Values estimated by a neural network (not simulated directly).

[ML-DFT (r2SCAN)] Ta3Ru4Cu (Im-3m): bulk modulus = 265 GPa
[ML-r²SCAN+rVV10] orthorhombic Au2O3(010) covered by orthorhombic Cr3C2(100) (remark: this method failed a lab check): work of separation = 5.55 J/m²
[ML-r²SCAN+rVV10 with HSE06 band edges] orthorhombic Sc2S3(001) grown on cubic Pr2O3(110) (remark: 4f levels left out): valence offset (film less substrate) = 1.63 eV
[ML-DFT (r2SCAN)] Al2GeSi (#119): energy of formation = 0.07 eV per atom